Estimates, from a fitted model

Actually the ML-estimated Debye characteristic temperature of Se₄Ta₅ is 243 kelvin.
Actually the ML-estimated Debye characteristic temperature of ZnAs2S4 is 195 kelvin.
Actually the ML-estimated Debye characteristic temperature of AlO₂S₂YZn is 402 kelvin.
Actually the ML-estimated Debye characteristic temperature of V₀.₀₉Nb₀.₉₁ is 267 kelvin.
Actually the ML-estimated Debye characteristic temperature of ZrIr2Zn is 431 kelvin.
Actually the ML-estimated Debye characteristic temperature of B₃NiO₇Sc (Cmme) is 864 kelvin.
Actually the ML-estimated Debye characteristic temperature of TaSe1.37Te0.63 is 162 kelvin.
Actually the ML-estimated Debye characteristic temperature of ZrAs₁.₅₈S₀.₂₃₄O₀.₁₅₆ is 372 kelvin.